CuCo3O4 [R-3m, #166] was studied in ML-r²SCAN+U, where its CB1–CB2 separation within the CBM spin channel equals 0.43 eV. MoO(OH) [Pmn2_1, #31] was studied in ML-r²SCAN+U, where its CB1–CB2 separation within the CBM spin channel equals 0.09 eV.